## LiSnAl2 (Cmme), (001) surface
ML-r2SCAN results
E_surf: 0.58 J m⁻²

## Au (111) on top of VC (110)
ML-r2SCAN+rVV10 results
remark: this method failed a lab check
ideal work of separation: 2.70 J m⁻²

## junction between InAs0.3125P0.6875 and In0.3125Ga0.6875As0.3125Sb0.6875, (001) orientation, at the in-plane lattice constant of GaSb
ML-HSE06 with spin–orbit coupling results
remark: this method failed a lab check
conduction-band offset (In0.3125Ga0.6875As0.3125Sb0.6875 minus InAs0.3125P0.6875): 0.17 eV

## bcc lanthanum, dilute Y solute
ML-r2SCAN results
solution energy relative to the elemental solute: 0.35 eV

## monoclinic cadmium arsenate (#14), S dopant on an As site
ML-HSE06 results
remark: further charges may be stable
(+/0) defect level above the top of the valence band: 3.60 eV

## tetragonal BaSrTi2O6 (110) [perovskite (100)] with a cubic Rb3AuO (100) overlayer
ML-r2SCAN+rVV10 with HSE06 band edges results
valence-band offset (Rb3AuO minus BaSrTi2O6): 1.58 eV

## hexagonal RhCoAs4 (#191)
ML-r2SCAN results
plasma energy ħω_p (r2SCAN): 3.54 eV

## triclinic Sn2GeSeS2 (#2)
ML-r2SCAN+rVV10 results
effective hole mass: 0.50 m_0

## a-HfO2–crystalline TiZn interface
ML-r2SCAN results
remark: a learned potential made the glass; this method failed a lab check
effective work function of the metal on the dielectric: 3.74 eV

## monoclinic PdMgBa3 (#12)
ML-r2SCAN results
predicted energy gap: 0.00 eV

## orthorhombic Fe5HfB2 (#71)
ML-r2SCAN results
plasma energy ħω_p: 3.93 eV

## Fe(110) on CeO2(110) (fluorite structure)
ML-r2SCAN+rVV10 with HSE06 band edges results
electron injection barrier: 0.66 eV

## NaNbO3 (R-3)
ML-r2SCANh results
predicted energy gap: 5.52 eV

## hexagonal Tb4BrSe3 (#194), (10-12) surface
ML-r2SCAN+rVV10 results
vacuum work function: 2.96 eV

## monoclinic Ga4CdS7 (#5), Cu dopant on a Ga site
ML-r2SCAN with HSE06 band edges results
remark: further charges may be stable
(0/-) defect level above the top of the valence band: 1.13 eV

## orthorhombic Sn3GaAl2F21 (#63)
ML-r2SCAN results
static k value: 5.39

## tetragonal PtK2F4 (#139)
ML-HSE06 results
predicted energy gap: 3.90 eV

## tetragonal CuLiP (#129)
ML-r2SCAN results
plasma energy ħω_p (r2SCAN): 5.07 eV

## monolayer HfS2 on Mo(110)
ML-r2SCAN+rVV10 results
ideal work of separation (unrelaxed): 2.07 J m⁻²

## RuSb on top of BeTe (110)
ML-r2SCAN results
interface energy: 0.83 J m⁻²

## P3121 BeF2(01-11) on P63mc BeO(10-10)
ML-r2SCAN+rVV10 with HSE06 band edges results
valence-band offset (BeF2 minus BeO): -2.99 eV

## tetragonal BiZrMg (#129)
ML-r2SCAN+rVV10 results
bulk modulus B0: 67 GPa

## monoclinic Ge13H14Br2N2Cd (#11), (2 0 -1) surface, from the bulk band edges
ML-r2SCAN+rVV10 results
ionisation energy: 5.00 eV

## rhombohedral MnMgO3 (#166), at 300 K
ML-r2SCAN+U results
lattice thermal conductivity κ_pure of isotopically pure material: 20.7 W/(m·K)